Predictions of a model fitted to DFT for materials that may not exist (not calculations)

Calculations on a single Cu ↔ Sn site swap in CuSn2 (space group P4/mmm) (charge: 0) with ML-r2SCAN meta-GGA yield a formation energy of a close antisite pair of 1.18 eV.
With ML-r2SCAN+rVV10, we obtain for a PbI2 (0001) (P6_3mc) [4H polytype]/RbF (100) (Fm-3m) junction (remark: this method failed a lab check) an ideal work of separation of 0.14 J m-2.
With ML-r2SCAN+rVV10 with HSE06 band edges, we obtain for the GaAs (110) (F-43m)/HgF2 (110) (P4_2/mnm) interface, fit 3 a valence band offset Ev(GaAs) − Ev(HgF2) of 2.49 eV.
With ML-r2SCAN+rVV10, we obtain for amorphous Ga11Ge43Te23Se23 (at.%) (remark: a learned potential made the glass) a volumetric mass density of 5.16 g cm⁻³.
Calculations on the NiMnSb (110) (F-43m)/SrZrO3 (100) (Pm-3m) contact, fit 3 with ML-r2SCAN+rVV10 with HSE06 band edges (remark: this method failed a lab check) yield an n-type SBH of 1.88 eV.
With ML-r2SCAN meta-GGA, we obtain for YMnGa (space group Imma) a plasma energy of 3.17 eV.
With ML-r2SCAN meta-GGA, we obtain for Cs2KNa6Ge51 (space group I4/mcm) a plasma energy of 2.20 eV.
With ML-r2SCAN+rVV10, we obtain for R-3m Y2C(0001) on P63/mmc Ru(0001), fit 2 (remark: this method failed a lab check) an ideal work of separation of 3.60 J m-2.
Calculations on Tc2OsC (space group P-6m2) with ML-r2SCAN meta-GGA yield a room-temperature resistivity of 10.5 μΩ-cm.
Calculations on a (1 1 0)-oriented ZrSi2O6 surface (space group P4_2/mnm) with ML-RPBE yield an energy of adsorption of CO (GGA-RPBE) of -0.39 eV.
Calculations on the In0.0625Al0.9375As0.6875P0.3125–InAlP (In content 31.25%) heterointerface (substrate: GaAs(001)) with ML-HSE06 + spin-orbit coupling (remark: this method failed a lab check) yield a conduction band offset Ec(In0.3125Al0.6875P) − Ec(In0.0625Al0.9375As0.6875P0.3125) of -0.06 eV.
With ML-r2SCAN meta-GGA, we obtain for a (10-11)-oriented Zr3WOs3 surface (space group R-3) a work function φ of 3.55 eV.
Calculations on MgSnWO6 (space group R3) with ML-r2SCAN meta-GGA yield an electronic part of the relative permittivity (εel) of 4.57.
Calculations on the YB6 (111) (Pm-3m)/GeO2 (10-11) (P3_121) contact with ML-r2SCAN+rVV10 with HSE06 band edges (remark: this method failed a lab check) yield an n-type SBH of 0.64 eV.
Calculations on Ba2PtAgN (space group P-43n) with ML-HSE06 hybrid DFT yield a predicted electronic band gap of 0.00 eV.
With ML-r2SCAN meta-GGA, we obtain for Ti2BO (space group P-6m2) a predicted electronic band gap of 0.00 eV.